Properties predicted by machine learning for possibly hypothetical materials (not simulated directly).

## single-layer α-In$_{2}$Se$_{3}$ (tetrahedral In down) contacted by TiC(100)
ML-r²SCAN+rVV10 with HSE06 band edges results
remark: this method failed a lab check
Schottky barrier to the conduction band: 0.55 eV

## monolayer ZrS2 on VSe2
ML-r²SCAN+rVV10 with HSE06 band edges results
remark: this method failed a lab check
Schottky barrier to the conduction band: 0.34 eV